Please note that all values here are machine-learned estimates of the indicated method's results, not actual calculations or measurements. Some random noise has been added.

The best-site segregation energy obtained with estimated r²SCAN for the In_Ge substitutional defect at the interface of Ge (001) with an overlayer of Y3Si5 (remark: an idealized interface) is -1.4 eV.
Applied to an extra Pt atom between lattice sites at the interface between Mo3Ga and Si (001) (remark: an idealized interface), estimated r²SCAN gives the best-site segregation energy (interface minus semiconductor interior) as -2.8 eV.
In the case of Zn substituting for Si at the YSi (CrB type)/SiGe (110) interface (remark: an idealized interface), the segregation energy (best interface site versus semiconductor bulk, negative values favour pile-up) from estimated r²SCAN is -0.74 eV.
Estimated r²SCAN puts the interfacial dopant segregation energy for interstitial Ag at the interface that SiGe (001) forms with Sr5Si3 (relaxed from COD 8101453) (remark: an idealized interface) at about -2.2 eV.
We report the estimated r²SCAN energy of segregation (dopant at the optimal interface site minus dopant in the semiconductor) for the F_i defect at the boundary between Si (110) and a film of Er3Si5 (AlB2 type with ordered vacancies) (remark: an idealized interface) as about -2.9 eV.
The value we adopt for the estimated r²SCAN segregation energy (minimum dopant energy over interface sites minus its energy within the semiconductor) of Al at a site normally held by Si at the junction of ScGe and Si (001) (remark: an idealized interface) is -1.59 eV.
Within estimated r²SCAN, the bulk-to-interface segregation energy for the Sc interstitial at the interface between NbIr and Si (110) (remark: an idealized interface) comes to -2.8 eV.
In the case of Al on a host lattice site at an interface site in the NiSi2/Ge (001) stack (remark: an idealized interface), the interface segregation energy (lowest-energy interface site minus semiconductor bulk site) from estimated r²SCAN is -1.0 eV.
Based on estimated r²SCAN, the segregation energy per atom (most stable interface position minus a position inside the semiconductor) for the S interstitial at the buried interface of Cd-covered Si (001) (remark: an idealized interface) is estimated at -3.07 eV.
Q: What is the estimated r²SCAN bulk-to-interface segregation energy for substitutional N in the interfacial region of AuSn/Si (110) (remark: an idealized interface)? A: about -2.50 eV.
Evaluating the interfacial segregation energy (energy at the preferred interface site, taking the semiconductor interior as zero) for an interstitial O atom at an interface site in the V3Sn/Si (111) stack (remark: an idealized interface) with estimated r²SCAN gives -0.3 eV.
For reference, the estimated r²SCAN interface segregation energy (referenced to the dopant inside the semiconductor, negative if the best interface site attracts it) for the Se_Ge substitutional defect sitting between the Pt3Si film and the Ge (111) surface (remark: an idealized interface) is about -1.93 eV.
